Rough figures, taken from calculations and perturbed at random.

With the approximate r²SCAN with HSE06 band edges functional, the E$_{F}$ − E$_{v}$ at the interface for Hf2Ga on ZnO(000-1) (remark: this method failed its lab check) works out to about 3.49 eV.
For the a-Al$_{0.9}$Ta$_{0.1}$O$_{1.16}$N$_{0.29}$/WS$_{2}$ monolayer heterojunction (remark: a learned potential made the glass; this method failed its lab check), approximate r²SCAN with hybrid band edges gives the valence band lineup (semiconductor measured from the insulator) as about 1.8 eV.
For PdSi(011) (Pnma) on BaMoO$_{4}$(101) (I4$_{1}$/a) (remark: this method failed a lab check: a barrier's change between two metals on one substrate), the E$_{F}$ − E$_{v}$ at the interface expected from approximate r²SCAN+rVV10 with HSE06 band edges is 5.34 eV.
Note on a HfTe$_{2}$ contact to WSSe monolayer (Se side down) (remark: this method failed a lab check: a barrier's change between two contacts, against spectra): E$_{F}$ − E$_{v}$ at the interface with approximate r²SCAN+rVV10 with HSE06 band edges is about 0.43 eV.
For a system consisting of a PdSn$_{3}$ contact to 6H-SiC(000$\bar{1}$) (remark: this method failed its lab check), the approximate r²SCAN with HSE06 band edges E$_{F}$ − E$_{v}$ at the interface is about 0.93 eV.
The entry for the a-Sr$_{0.8}$Ti$_{0.2}$O$_{1.2}$/GaN heterojunction (remark: a learned potential made the glass) records the approximate r²SCAN with hybrid band edges valence band lineup (semiconductor measured from the insulator) as -0.2 eV.
Within approximate r²SCAN+rVV10 with HSE06 band edges, the E$_{F}$ − E$_{v}$ at the interface for Ir$_{3}$Ge$_{7}$(100) (Im$\bar{3}$m) on MgO(100) (Fm$\bar{3}$m) (remark: this method failed a lab check: a barrier's change between two metals on one substrate) comes to about 3.34 eV.
Note that the approximate r²SCAN+rVV10 with HSE06 band edges E$_{F}$ − E$_{v}$ at the interface for a Rh(110) contact to ZrNCl monolayer (remark: this method failed a lab check: a barrier's change between two contacts, against spectra) is 2.66 eV.
[approximate r²SCAN+rVV10 with HSE06 band edges] The E$_{F}$ − E$_{v}$ at the interface for Y$_{2}$C(10$\bar{1}$4) (R$\bar{3}$m) on La$_{2}$Hf$_{2}$O$_{7}$(110) (Fd$\bar{3}$m) (remark: this method failed a lab check: a barrier's change between two metals on one substrate) is about 4.36 eV.
The approximate r²SCAN+rVV10 with HSE06 band edges prediction for the E$_{F}$ − E$_{v}$ at the interface of Pnma PtSi(011) on P42/mnm SnO2(101) (remark: this method failed a lab check: a barrier's change between two metals on one substrate) is 3.4 eV.
Note on an ErS contact to ZnO(000$\bar{1}$) (remark: this method failed its lab check; 4f levels left out): E$_{F}$ − E$_{v}$ at the interface with approximate r²SCAN with HSE06 band edges is 2.4 eV.
For reference, the approximate r²SCAN+rVV10 with HSE06 band edges E$_{F}$ − E$_{v}$ at the interface for Ti$_{3}$InN(111) (Pm$\bar{3}$m) on SrGeTeO$_{6}$(0001) (P312) (remark: this method failed a lab check: a barrier's change between two metals on one substrate) is about 3.1 eV.
Checked the approximate r²SCAN with HSE06 band edges E$_{F}$ − E$_{v}$ at the interface for an AuSn contact to AlGaAs$_{2}$(110) (remark: this method failed its lab check) and got about 0.4 eV.
The approximate r²SCAN+rVV10 with HSE06 band edges value of the E$_{F}$ − E$_{v}$ at the interface for P4/mmm MnPt(101) on P63/mmc MoS2(0001) (remark: this method failed a lab check: a barrier's change between two metals on one substrate) is 1.05 eV.
